Estimates only: a machine-learned model predicted what each named method would give, and no value below is a calculation or measurement. Some random noise has been added.

Checked the ML-predicted r2SCAN interface segregation energy (referenced to the dopant inside the semiconductor, negative if the best interface site attracts it) for Mg substituting for Si at the junction of WGe₂ and Si(110) (remark: an idealized interface) and got -2.0 eV.
The ML-predicted r2SCAN value of the segregation energy per dopant atom for substitutional Te on the Si site at the interface of PtSi (MnP type) on SiGe(110) (remark: an idealized interface) is -2.1 eV.
Q: What is the ML-predicted r2SCAN segregation energy (negative when the best interface site is more stable than a site inside the semiconductor) for B substituting for Ge sitting between the Pt film and the Ge(110) surface (remark: an idealized interface)? A: -0.5 eV.
With exchange and correlation described by ML-predicted r2SCAN, the segregation energy (best interface site versus semiconductor bulk, negative values favour pile-up) for the Ca₀.₈Ge₀.₂O₁.₂/SiGe(100) interface with one Se atom in place of a host Si atom (remark: an idealized interface; a learned potential made the glass) is about -0.5 eV.
Going by ML-predicted r2SCAN, the dopant segregation energy for an interstitial Mn atom at the interface between ZrGe and Si(111) (remark: an idealized interface) should be -2.4 eV.
In ML-predicted r2SCAN, the interfacial segregation energy associated with one Zn atom in place of a host Si atom in the interfacial region of Re (hcp)/SiGe(100) (remark: an idealized interface) is -1.1 eV.
Question: For an extra Mn atom between lattice sites where Mo₃Si (A15) meets Si(111) (remark: an idealized interface), what is the interface segregation energy in ML-predicted r2SCAN? Answer: -1.21 eV.
The short answer is that the ML-predicted r2SCAN dopant segregation energy for Ni at an interstitial site placed at the Ta₀.₉Nb₀.₁O₂.₅-on-Si(100) interface (remark: an idealized interface; a learned potential made the glass) is about 0.3 eV.
Applied to Ca on Si(110) with Ge on a host lattice site at the interface (remark: an idealized interface), ML-predicted r2SCAN gives the segregation energy (negative when the best interface site is more stable than a site inside the semiconductor) as -0.18 eV.
The ML-predicted r2SCAN result for the energy of segregation (dopant at the optimal interface site minus dopant in the semiconductor) of the N-on-Si substitution sitting between the Ni₂In₃ film and the Si(100) surface (remark: an idealized interface) is about -2.2 eV.
